Estimates, from a fitted model

Each compound, then its ML-estimated band gap [eV]
Ca<sub>4</sub>SnO<sub>6</sub> 4.64
Ba<sub>2</sub>CoSe<sub>3</sub> 1.37
Ba<sub>1.84</sub>Mn<sub>0.16</sub>CuCo<sub>2</sub>O<sub>6</sub> 1.10
CuAl<sub>2</sub>S<sub>4</sub> 1.47
ZnGa<sub>4</sub>As<sub>4</sub>O 1.31
NaSn<sub>0.6</sub>Ge<sub>0.4</sub>As 0.78
AgAl<sub>0.05</sub>Ga<sub>0.95</sub>O<sub>2</sub> 2.60
Rb<sub>0.9</sub>K<sub>0.1</sub>TbSnS<sub>4</sub> 2.47